Surrogate-model predictions

Within surrogate r2SCAN+rVV10, a Cr2AlC (0001)/Ca3V2O8 (100) stack (remark: this method failed a lab check: work of separation) is found to have an interface separation energy of 1.43 J/m2.

Ibam Ba2ZnBi2(010) on Fm-3m RbI(100) was studied in surrogate r2SCAN+rVV10, where its interface separation energy equals 0.46 J/m2.

an YB2 (11-20)/Ta3S2 (010) stack was studied in surrogate r2SCAN+rVV10, where its interface separation energy equals 1.47 J/m2.

a Nb3Ge (100)/LaCu2 (0001) stack was studied in surrogate r2SCAN+rVV10, where its interface separation energy equals 3.61 J/m2.

Within surrogate r2SCAN+rVV10, a Ba2OTe (001)/SiO2 (001) (I-42d) stack is found to have an interface separation energy of 1.67 J/m2.

a Hf3Al3C5 (0001)/PrBr3 (10-10) stack was studied in surrogate r2SCAN+rVV10 (remark: this method failed a lab check: work of separation), where its interface separation energy equals 0.73 J/m2.

Within surrogate r2SCAN+rVV10, a CoSn2 (110)/NdSF (001) stack (remark: this method failed a lab check: work of separation) is found to have an interface separation energy of 0.77 J/m2.

a NaI (100)/BaGeO3 (001) stack was studied in surrogate r2SCAN+rVV10, where its interface separation energy equals 0.49 J/m2.

Within surrogate r2SCAN+rVV10, a V2C (110)/Ti3InN (110) stack is found to have an interface separation energy of 5.3 J/m2.

a Cu2SiS3 (010)/Sr3SiO (100) stack was studied in surrogate r2SCAN+rVV10, where its interface separation energy equals 1.8 J/m2.

Within surrogate r2SCAN+rVV10, a K (110)/MoSi2 (001) stack is found to have an interface separation energy of 1.01 J/m2.

Within surrogate r2SCAN+rVV10, a Ni2Si (001)/Sr4As2O (001) stack (remark: this method failed a lab check: work of separation) is found to have an interface separation energy of 1.83 J/m2.

a Sr (10-10)/Cu3Ge (001) stack was studied in surrogate r2SCAN+rVV10, where its interface separation energy equals 1.85 J/m2.

Tl (0001) in contact with TiO2-terminated SrTiO3 (001) was studied in surrogate r2SCAN+rVV10 (remark: this method failed a lab check: a work of adhesion's change between two substrates), where its work of interfacial separation per unit area equals 0.65 J/m2.

Within surrogate r2SCAN+rVV10, a Zr3AlN (021)/Ca (111) stack is found to have an interface separation energy of 1.98 J/m2.

Within surrogate r2SCAN+rVV10, Pm-3n Nb3Pt(111) on Pm-3n V3Sn(111) is found to have an interface separation energy of 5.15 J/m2.

a HfH2 (112)/LuMg (100) stack was studied in surrogate r2SCAN+rVV10, where its interface separation energy equals 2.21 J/m2.

a MgCu2 (110)/Mo5Si3 (110) stack was studied in surrogate r2SCAN+rVV10, where its interface separation energy equals 3.49 J/m2.

Within surrogate r2SCAN+rVV10, I4/mmm In(101) on I41/a BaMoO4(001) (remark: this method failed a lab check: work of separation) is found to have an interface separation energy of 0.41 J/m2.

Within surrogate r2SCAN+rVV10, a Hf2S (0001)/CaBr2 (100) stack (remark: this method failed a lab check: work of separation) is found to have an interface separation energy of 0.97 J/m2.

Within surrogate r2SCAN+rVV10, a NbRh3 (100)/Mo3Si (100) stack is found to have an interface separation energy of 4.71 J/m2.

a Cr5B3 (001)/Cu3Au (100) stack was studied in surrogate r2SCAN+rVV10, where its interface separation energy equals 4.64 J/m2.

Within surrogate r2SCAN+rVV10, Fm-3m Yb(111) on P63/mmc Zr3Al3C5(0001) is found to have an interface separation energy of 2.11 J/m2.

Within surrogate r2SCAN+rVV10, a Sr4As2O (101)/CaMg2Bi2 (10-11) stack is found to have an interface separation energy of 1.18 J/m2.

Al3Sc (111) in contact with SrF2 (111) was studied in surrogate r2SCAN+rVV10 (remark: this method failed a lab check: a work of adhesion's change between two substrates), where its work of interfacial separation per unit area equals 0.43 J/m2.

a RuAl (111)/Nb3Ge (111) stack was studied in surrogate r2SCAN+rVV10, where its interface separation energy equals 6.26 J/m2.

Within surrogate r2SCAN+rVV10, P-6m2 WC(11-20) on P-31m SrSb2O6(10-11) (remark: this method failed a lab check: work of separation) is found to have an interface separation energy of 2.75 J/m2.

Within surrogate r2SCAN+rVV10, P6/mmm NbB2(10-11) on Pnma PtGe(001) is found to have an interface separation energy of 2.29 J/m2.

P63/mmc Co(10-10) on P63/mmc Mg(10-11) was studied in surrogate r2SCAN+rVV10, where its interface separation energy equals 2.73 J/m2.

Within surrogate r2SCAN+rVV10, a Pt2Si (112)/NaBr (100) stack (remark: this method failed a lab check: work of separation) is found to have an interface separation energy of 0.45 J/m2.

Within surrogate r2SCAN+rVV10, a PtSi (101)/Ti3B4 (001) stack is found to have an interface separation energy of 3.6 J/m2.

Within surrogate r2SCAN+rVV10, P4/mbm YB4(001) on Pm-3m MgAg(100) is found to have an interface separation energy of 2.54 J/m2.